Estimates, from a fitted model

Columns: ML-estimated band-gap energy [eV]; ML-estimated high-frequency dielectric constant
Li2NaZn2H5C4O14 5.7 2.54
CdNi2Au2S6 0.8 10.7
SnS1.58Se0.42 (P-3m1, trigonal) 1.9 7.4
La2N3 1.0 9.1
Ta2Hg6H15Cl7 3.7 3.95
Si5Te8Rh 0.73 13.9
In3AgAs2Te2 0.35 10.4
SbI 0.9 10.6
Be3As0.2Sb1.8 0.74 12.4
SrNaP 1.7 6.8
ZnInSbTe 1.0 10.4
HfTl2SnS4 1.4 9.0
LiMnAlF6 7.8 1.91
Na2SiSeS2 (Cmc21, orthorhombic) 3.3 3.91
Sr6V3HO14 3.5 3.37
Ge0.28Sn0.72S 1.3 12.1